Machine-learned estimates follow: all values approximate what the named method would give, and none is a calculation or measurement. Some random noise has been added.

For the TiN(001)-on-TaN(10-11) (ε-TaN type) interface carrying 1/4 ML of boron (remark: not checked against measurements), the relaxed work of separation expected from estimated r2SCAN is 1.5 J/m^2.
This section concerns Co(0001) on SiO2(0001) (quartz type) with 3.2e14 atoms/cm² of aluminum between them (remark: not checked against measurements), whose relaxed work of separation (cost per unit area of detaching the film, with the impurity on the more favourable face) in estimated r2SCAN is 0.38 J/m^2.
What does estimated r²SCAN+rVV10 give for the relaxed film-substrate work of separation of La(111) on Hf-terminated orthorhombic perovskite-type SrHfO3(010) with fluorine at a dose of 3.0e14 cm^-2 where the two meet (remark: this method failed a lab check: a work of adhesion's change between two substrates)? 1.6 J/m^2.
The estimated r²SCAN+rVV10 prediction for the relaxed separation work of CuPd(110) deposited over aluminum at 11.1 atoms per nm² on anti-anatase-type Mo2N(001) (remark: this method has passed no lab check, and failed one on pairs that react) is 3.6 J/m^2.
Entry for cobalt at an interstitial site trapped by the dopant-decorated vacancy Be2V in α-Ge: estimated HSE06 neutral-interstitial binding energy = 2.4 eV.
The short answer is that the estimated r2SCAN best-site segregation energy (interface minus semiconductor interior) for a single beryllium atom replacing Ge at an interface site in the Hf2Au/Ge(110) stack (remark: an idealized interface) is about -0.5 eV.
In estimated HSE06, the trapping energy (energy released when the neutral cluster binds one more neutral interstitial) associated with a single molybdenum interstitial held at a cluster of one Te substituted next to a vacancy in diamond cubic elemental silicon is about 2.95 eV.
Result for a single chromium adatom and silicon substituting for Mo in adjacent positions in the single-layer MoS2 lattice (remark: all defects neutral), estimated HSE06 level, pair binding energy: 4.17 eV.
Result for Cu(001)/ζ-Fe2N-type V2C(111) with chlorine at 11.2 atoms per nm² between film and substrate (remark: this method has passed no lab check, and failed one on pairs that react), estimated r²SCAN+rVV10 level, relaxed work of separation (cost per unit area of detaching the film, with the impurity on the more favourable face): 0.70 J/m^2.
